Estimated by a model fitted to DFT

w-aluminium nitride, (Co_i + Ni_i) complex by estimated HSE06 hybrid DFT (remark: shallow levels aren't counted) -> transition level (+4/+3) above E_v 0.36 eV
diamond cubic Si (Fd-3m), interstitial Cl next to interstitial Li by estimated HSE06 hybrid DFT (remark: shallow levels aren't counted) -> donor level (+1/0) above E_v 0.82 eV
bixbyite diindium trioxide (#206), (Mn_In + Cr_i) complex by estimated HSE06 hybrid DFT (remark: shallow levels aren't counted) -> triple donor level (+3/+2) above E_v 1.03 eV
monoclinic gallium sesquioxide, (Mg_Ga + P_O) complex by surrogate HSE06 hybrid DFT (remark: shallow levels aren't counted) -> acceptor level (0/-1) above E_v 3.06 eV